Neural-network predictions (not calculations):

antiperovskite Mg₃NSb by ML-r2SCAN+rVV10 => predicted band-gap energy 1.29 eV